Calculated results with some random noise added

approximate HSE06 hybrid DFT run on 4H-SiC, complex of a Si vacancy defect and a vanadium-for-Si substitution (remark: vanadium_Si–v_Si can rearrange into a lower defect) finished: transition level ε(-2/-3) measured from the VBM = 2.86 eV
approximate HSE06 run on c-BN, carbon at a boron site finished: transition level above valence band (+1/-1) = 5.09 eV
approximate HSE06 run on Si-I, substitutional As on the Si sublattice paired with Zn substituting for Si finished: location of ε(0/-1) above the valence band edge = 0.32 eV
approximate HSE06 run on α-Al2O3 in R-3c, substitutional Cl on the O sublattice next to a H_i interstitial (remark: at or just beyond a band edge in HSE06) finished: location of ε(0/-2) above the valence band edge = 7.98 eV
approximate HSE06 run on monoclinic HfO2 in P21/c, Cu_i defect directly beside Mg at a site normally held by Hf finished: transition level above valence band (-1/-3) = 5.14 eV
approximate HSE06 run on hexagonal GaN, As-on-N substitution next to the F interstitial (remark: the host may rearrange around As_N–F_i(+1); As_N–F_i can rearrange into a lower defect; the host may rearrange around As_N–F_i(+3)) finished: +3/+1 level, VBM-referenced = 1.29 eV
approximate HSE06 run on diamond, 1NN complex of the V_C defect with a single H interstitial finished: transition level above valence band (+1/0) = -0.01 eV
approximate HSE06 run on beta-Si3N4 in P63/m, C on Si's site next to O on N's site (remark: some electrons of C_Si–O_N(-3) may be the host's own; C_Si–O_N(-7) can rearrange into a lower defect; the host may rearrange around C_Si–O_N(-7); C_Si–O_N(-7) may not be converged; some electrons of C_Si–O_N(-7) may be the host's own) finished: transition level above valence band (-3/-7) = 4.89 eV